Estimated by a model fitted to DFT

monoclinic HfO₂ in P2₁/c, complex formed by a Fe substitutional on Hf and a Fe substitutional on Hf by ML-predicted hybrid DFT (HSE06) → binding energy Eb (Fe_Hf⁺ + Fe_Hf⁺ ⇌ (Fe_Hf–Fe_Hf)²⁺, energy released on pairing) -0.13 eV
hexagonal La2O3 in P-3m1, Ni on La's site next to interstitial vanadium (V, which isn't a vacancy) by ML-hybrid DFT (HSE06) → binding energy Eb (EF = Ev + Eg/2, energy released on pairing) 1.57 eV